Surrogate-model predictions

When the complex formed by a selenium-on-nitrogen substitution and an antimony-on-boron substitution in h-BN is calculated with estimated HSE06, the complex binding energy (positive = bound) for neutral pair from neutral constituents is 2.27 eV. When Ag on Ga's site next to Mo on Ga's site in wurtzite GaN (space group P63mc) is calculated with ML-predicted HSE06, the complex binding energy (positive = bound) for Fermi energy at mid-gap is 1.87 eV.